Properties predicted by machine learning for materials that may not exist (not calculations)

When InY3Si3 (Imm2) is calculated with ML-r2SCAN meta-GGA, the resistivity at 300 K is 37.5 μΩ cm.
We ran ML-r2SCAN meta-GGA on Y2Cu2In (P4/mbm) and found that its resistivity at 300 K is 43.2 μΩ cm.
We ran ML-DFT (PBEsol) on KBaZnAgAu (P1) and found that its resistivity at 300 K is 44.8 μΩ cm.
We ran ML-r2SCAN meta-GGA on Co8MnMg3 (P4/nmm) and found that its resistivity at 300 K is 12.4 μΩ cm.